Within ML-r2SCAN+rVV10, F-43m ZnS(110) on Fm-3m CaO(100) (remark: this method failed a lab check) is found to have a work of separation (WoS) of 0.53 J/m2.

GaZr3S6 (No. 141) was studied in ML-r2SCAN+rVV10, where its predicted VBM–CBM gap equals 0.00 eV.

Pt3Sn(111)/1L PtSe2 was studied in ML-r2SCAN+rVV10, where its unrelaxed separation energy per unit area equals 1.20 J/m2.

Within ML-r2SCAN+rVV10 with HSE06 band edges, Sr2B2O5(001) (P21/c) covered by TiN(100) (Fm-3m) (remark: this method failed a lab check) is found to have an electron Schottky barrier of 1.24 eV.

Within ML-vdW-DF-cx, CuHgZn2InS5 (No. 1) is found to have a formation enthalpy of -0.55 eV atom⁻¹.

Within ML-r2SCAN+rVV10 with HSE06 band edges, InSbS3(001) (Pnma) covered by Ti(0001) (P63/mmc) (remark: this method failed a lab check) is found to have an electron Schottky barrier of 0.44 eV.

KTaO3/NaSbO3 (substrate: LaGaO3(001)) was studied in an ML model of a dielectric-dependent hybrid + spin-orbit coupling (remark: this method failed a lab check), where its CBO (second layer relative to the first layer) equals -0.98 eV.

Si1−xGex (x = 0.9375)/In0.125Al0.3125Ga0.5625P0.875Sb0.125 (substrate: GaAs(001)) was studied in ML-HSE06 + spin-orbit coupling (remark: this method failed a lab check), where its VBO (first layer relative to the second layer) equals 0.82 eV.

Within ML-HSE06, glassy Ga0.07As0.16Se0.77 (remark: a learned potential made the glass) is found to have a predicted Eg excluding tail states of 2.00 eV.

Within ML-HSE06, RbNaTlSb (No. 160) is found to have a predicted VBM–CBM gap of 0.94 eV.

The (Ni_Cu + Cu_Ni) defect complex in Cu2Ni2O5 (No. 15) (charge: 0) was studied in ML-r2SCAN, where its formation energy of a close antisite pair equals 0.46 eV.

Within ML-r2SCAN, ZnTe2O5 (Pbcn) is found to have an electron effective mass of 1.00 m_0.

Within ML-r2SCAN+U, YGa3(BO3)4 (No. 43) is found to have a hole eff. mass of 6.6 m_0.

YCuAl (No. 62) was studied in ML-r2SCAN, where its intraband plasma frequency equals 3.50 eV.

LaPt4Zn (No. 65) was studied in ML-r2SCAN, where its bulk modulus K equals 172 GPa.

RhSn/O-terminated diamond(110) was studied in ML-r2SCAN with HSE06 band edges (remark: this method failed a lab check), where its electron Schottky barrier equals 3.89 eV.